Estimated by a model fitted to DFT

With ML-r2SCAN, we obtain for interstitial Ta, q = +3 in zircon, ZrSiO4 a migration barrier of 0.57 eV.
With estimated r2SCAN, we obtain for diffusing Cr interstitials in charge state 0 in ZrO2 (P21/c) (monoclinic) a migration barrier of 2.44 eV.
With ML-predicted HSE06, we obtain for interstitial Fe as a nearest neighbour of the N interstitial in rutile SnO2 a binding energy of the pair in charge state +5 of -1.56 eV.
Calculations on Au substituting Si and migrating via a Si vacancy with charge +1 in SiC (3C) with surrogate r2SCAN yield a migration barrier of 4.53 eV.
Calculations on the interstitial Nb atom, q = +1 in Al2O3 (R-3c) (corundum) with estimated r2SCAN yield a long-range migration barrier of 3.26 eV.
Calculations on Fe at an interstitial site and the Si-on-O substitution side by side in monoclinic HfO2 with ML-estimated HSE06 yield a binding energy of the neutral pair of 2.02 eV.
With ML-predicted HSE06, we obtain for C occupying one Ga site and N occupying one As site on neighbouring sites in zinc-blende GaAs (F-43m) a complex binding energy for total charge -1 of 0.68 eV.
With surrogate HSE06, we obtain for the Na_Ga-S_O pair in monoclinic Ga2O3 (remark: shallow levels aren't counted) a (+2/0) level measured from the valence band maximum of 2.11 eV.
With ML-predicted HSE06, we obtain for a gallium atom occupying an aluminum site paired with a manganese atom occupying an aluminum site in wurtzite AlN a binding energy (positive if they attract) (Ga_Al(0) + Mn_Al(+1) → Ga_Al–Mn_Al(+1)) of 0.02 eV.
With ML-HSE06, we obtain for F replacing an O atom next to Li at a Hf site in Hf0.5Zr0.5O2 in hafnia's polar orthorhombic form, with Hf and Zr in alternate (001) planes (remark: shallow levels aren't counted) a E(+1/0) − E_VBM of 0.97 eV.
Calculations on Ga occupying one In site in the first coordination shell of the Lu_In substitutional defect in bixbyite In2O3 with estimated HSE06 (remark: shallow levels aren't counted) yield a transition level above valence band (+1/0) of 0.35 eV.
With ML-HSE06, we obtain for a nearest-neighbor pair of calcium in place of one gallium atom and carbon at a nitrogen site in hexagonal GaN a binding energy (positive if they attract) (Fermi level at mid-gap) of -0.4 eV.
With ML-estimated HSE06, we obtain for a nearest-neighbor pair of an extra, interstitial Na atom and a Li interstitial in silicon (remark: shallow levels aren't counted) a position of the +2/0 level above the VBM of 0.98 eV.
With ML-predicted HSE06, we obtain for substitutional Ca on the Mg site in the first coordination shell of Ge substituting for Mg in rock-salt MgO (remark: shallow levels aren't counted) a transition level above valence band (0/-2) of 6.04 eV.
With surrogate HSE06, we obtain for a single Al vacancy and an interstitial Co atom side by side in rhombohedral LaAlO3 (remark: shallow levels aren't counted) a transition level for 0/-1 relative to the VBM of 2.12 eV.